Estimated by a model fitted to DFT

[ML-predicted HSE] AlN, Na(Al)-Mn(i) complex: binding energy (positive if they attract) (Na_Al(-1) + Mn_i(+2) → Na_Al–Mn_i(+1)) = 2.93 eV
[ML-predicted HSE] polar orthorhombic HfO2 (Pca2_1), Al(Hf)-Ca(Hf) complex: binding energy (positive if they attract) (Fermi level at the conduction band's bottom) = -0.06 eV
[ML-predicted r²SCAN] diamond-cubic C (Fd-3m), Hf–vacancy pair moving on the C sublattice, q=-1: migration barrier = 9.08 eV
[estimated r²SCAN] MgO, migration of the B interstitial, q=+1: migration barrier = 2.22 eV
[ML-estimated HSE] 4H-CSi (P6_3mc), O(C)-Co(i) complex: binding energy (positive if they attract) (between neutral defects) = 1.46 eV
[estimated HSE] wurtzite GaN (P63mc), Sc on Ga's site next to interstitial vanadium (V, which isn't a vacancy): binding energy (positive if they attract) (Sc_Ga(0) + vanadium_i(0) → Sc_Ga–vanadium_i(0)) = 0.49 eV
[ML-predicted HSE] Ge, C(Ge)-Cl(Ge) complex (remark: shallow levels aren't counted): transition level above valence band (+1/0) = 0.57 eV
[ML-estimated r²SCAN] tetragonal O2Zr (P4_2/nmc), migration of the Ge interstitial, q=+4: migration barrier = 2.32 eV